These calculated values have been blurred a little, so none is exact

Calculations on interstitially diffusing O with charge 0 in YF3 (Pnma) (orthorhombic) with approximate r2SCAN yield a migration enthalpy (in all three dimensions) of 0.84 eV.

Calculations on B on the Si site paired with a Si vacancy in NiSi (Pnma) (orthorhombic) with approximate r2SCAN yield a rate-limiting migration barrier (along [0 1 0]) of 0.83 eV.

With approximate r2SCAN, we obtain for interstitial Ag, q = +1 in Cu2O (cuprite) (remark: The lowest form's or the saddle's largest moves, in the smaller cell and then in HSE06, add up to over 0.8 Å, so HSE06's value is less sure) a migration barrier (in all three dimensions) of 0.22 eV.

Calculations on the Cl interstitial in the +1 charge state in LaAlO3 (R-3c) (rhombohedral) with approximate HSE06 yield a migration energy (in all three dimensions) of 2.45 eV.

With approximate r2SCAN, we obtain for migration of interstitial hydrogen in ZrO2 (P21/c) (monoclinic, charge -1) a migration barrier (within the (1 0 0) plane) of 1.67 eV.

Calculations on Pt_int [0] in zinc-blende CdTe with approximate r2SCAN yield a migration energy (in all three dimensions) of 0.14 eV.

With approximate HSE06, we obtain for Li on Mg moving with a neighbouring V_Mg in charge state -3 in MgO (Fm-3m) (rock-salt) (remark: The guest and the vacancy have formal charges of one sign, so they may repel, and be kept together only by the definition) an activation energy for migration (in all three dimensions) of 1.34 eV.

With approximate HSE06, we obtain for Si migration by the interstitial mechanism in InGaAs2 (P-4m2) (ordered zinc-blende, charge +2) a diffusion barrier (within the (0 0 1) plane) of 0.58 eV.

With approximate HSE06, we obtain for Ni migration by the interstitial mechanism in ZrSiO4 (I41/amd) (zircon-type, charge +2, unpaired electrons: 2) a migration energy (along [0 0 1]) of 0.48 eV.

Calculations on interstitial F atoms [-1] in bixbyite In2O3 with approximate r2SCAN yield a migration barrier (in all three dimensions) of 1.88 eV.

With approximate HSE06, we obtain for Ta atom at an interstitial site in charge state +2 in β-Si3N4 (unpaired electrons: 3) an activation energy for migration (along [0 0 1]) of 1.87 eV.

Calculations on Sn_i carrying total charge +4 in Ga2O3 (β-phase) with approximate r2SCAN (remark: r2SCAN's barrier changed by +0.36 eV from the smaller supercell to the larger, so it may not be converged in the cell's size; In r2SCAN a form with the displaced host atom further from the guest, or the host further rearranged, lies up to 0.5 eV below the lowest compact form) yield a long-range migration barrier (along [0 0 1]) of 1.05 eV.

Calculations on As in interstitial configuration in the +1 charge state in bulk 2H-WSe2 (unpaired electrons: 2) with approximate r2SCAN (remark: r2SCAN's barrier changed by -0.17 eV from the smaller supercell to the larger, so it may not be converged in the cell's size) yield a hopping barrier for long-range diffusion (within the (0 0 1) plane) of 0.59 eV.

With approximate r2SCAN, we obtain for the +2 state of the Pt interstitial in Sc2O3 (bixbyite) a migration barrier (in all three dimensions) of 1.18 eV.

With approximate r2SCAN, we obtain for tungsten migration by the vacancy mechanism in HfO2 (Pca21) (polar orthorhombic, on Hf's site, paired with a vacancy of Hf, charge -2) a long-range migration barrier (along [1 0 0]) of 3.27 eV.

Calculations on the +4 state of Ge_i in Y3Al5O12 (garnet) with approximate HSE06 (remark: r2SCAN's barrier changed by -0.59 eV from the smaller supercell to the larger, so it may not be converged in the cell's size; In r2SCAN a form with the displaced host atom further from the guest, or the host further rearranged, lies up to 0.6 eV below the lowest compact form) yield an energy barrier for diffusion (excluding formation) (in all three dimensions) of 1.52 eV.